(0001)-oriented ZnCsAs surface [P6₃/mmc, No. 194], from the bulk band edges | ML-DFT-HSE06 | electron affinity: 0.3 eV
Sr3Hf2TiO9 [P-3m1], (10-10) surface, from the bulk band edges | ML-DFT-HSE06 | electron affinity: 2.6 eV
(010)-oriented Sn₇Si₂₅ surface [P1, No. 1], from the bulk band edges | ML-DFT-r2SCAN | electron affinity: 4.2 eV
(114)-oriented CoAc₂O₄ surface [I4/mmm, No. 139], from the bulk band edges | ML-DFT-r2SCAN | electron affinity: 2.1 eV
(111)-oriented NbInCa₂O₆ surface [Fm3̄m, No. 225], from the bulk band edges | ML-DFT-HSE06 | electron affinity: 0.7 eV
Na2MgCrO4 [Pc], (010) surface, from the bulk band edges | ML-DFT-HSE06 | electron affinity: 1.6 eV
(310)-oriented TaNa₅O₅ surface [C2/m, No. 12], from the bulk band edges | ML-DFT-HSE06 | electron affinity: 0.5 eV
(010)-oriented GaCuLa₂S₅ surface [Cmc2₁, No. 36], from the bulk band edges | ML-r2SCAN+rVV10 | electron affinity: 4.7 eV
(001)-oriented Cs₂KRhC₆P₆ surface [P2₁/c, No. 14], from the bulk band edges | ML-DFT-HSE06 | electron affinity: 1.4 eV
Sr2CuO2F [R-3m], (10-14) surface, from the bulk band edges | ML-DFT-r2SCAN | electron affinity: 0.9 eV
AgGaO2 [P63/mmc], (0001) surface, from the bulk band edges | ML-r2SCAN+U | electron affinity: 2.9 eV
(101)-oriented ordered Cd₂In₀.₅Ga₀.₅AgS₄ surface [I4̄2m, No. 121], from the bulk band edges | ML-DFT-r2SCAN | electron affinity: 4.8 eV
(001)-oriented Bi₃AsTe₃ surface [P2₁/m, No. 11], from the bulk band edges | ML-DFT-HSE06 | electron affinity: 4.4 eV
(101̄1)-oriented ordered Ga₂GeTe₀.₄Se₀.₆ surface [R3̄m, No. 166], from the bulk band edges | ML-DFT-r2SCAN | electron affinity: 4.3 eV
(101)-oriented NiZnMgCaSe₄ surface [Cc, No. 9], from the bulk band edges | ML-DFT-r2SCAN | electron affinity: 4.2 eV
strontium manganite (SrMnO₃) [Imma, No. 74], (101) surface, from the bulk band edges | ML-DFT-HSE06 | electron affinity: 3.6 eV
(100)-oriented VAs₂O₇ surface [Fdd2, No. 43], from the bulk band edges | ML-r2SCAN+U | electron affinity: 5.5 eV
MgGe2Se5 [Cc], (11-1) surface, from the bulk band edges | ML-r2SCAN+rVV10 | electron affinity: 4.6 eV
(101̄4)-oriented BaTi₄As₆O₂₄ surface [R3̄, No. 148], from the bulk band edges | ML-DFT-r2SCAN | electron affinity: 4.5 eV
(010)-oriented HgK₄P₂ surface [Pnn2, No. 34], from the bulk band edges | ML-DFT-HSE06 | electron affinity: 1.0 eV
(112̄3)-oriented ordered Ba₀.₅Sr₀.₅SbO₃ surface [R3, No. 146], from the bulk band edges | ML-DFT-HSE06 | electron affinity: 2.3 eV
As3PO10 [P-3m1], (01-11) surface, from the bulk band edges | ML-DFT-r2SCAN | electron affinity: 6.5 eV
ZnHfN2 [P2/c], (10-1) surface, from the bulk band edges | ML-DFT-r2SCAN | electron affinity: 2.2 eV
Be2CdSnTe4 [P1], (111) surface, from the bulk band edges | ML-r2SCAN+rVV10 | electron affinity: 3.9 eV
(101̄2)-oriented ordered K₁.₅Li₀.₅SO₄ surface [P3̄m1, No. 164], from the bulk band edges | ML-DFT-r2SCAN | electron affinity: -0.4 eV
(011̄3)-oriented ordered BeTe₀.₂S₀.₈ surface [P3m1, No. 156], from the bulk band edges | ML-DFT-HSE06 | electron affinity: 3.1 eV
Lu3In5O12 [Ia-3d], (110) surface, from the bulk band edges | ML-DFT-r2SCAN | electron affinity: 3.9 eV
(110)-oriented MnMg₄S₄Se surface [I4̄, No. 82], from the bulk band edges | ML-DFT-HSE06 | electron affinity: 2.7 eV
(0001)-oriented Mo₃HgGa₃Se₄S₆ surface [P3̄m1, No. 164], from the bulk band edges | ML-DFT-r2SCAN | electron affinity: 4.4 eV
ZnCN2 [P21/c], (010) surface, from the bulk band edges | ML-r2SCAN+rVV10 | electron affinity: 2.5 eV
RbYb(BH4)4 [C2/c], (110) surface, from the bulk band edges | ML-DFT-r2SCAN | electron affinity: 5.9 eV
(110)-oriented AgNiSi₂O₆ surface [C2/c, No. 15], from the bulk band edges | ML-DFT-HSE06 | electron affinity: 6.1 eV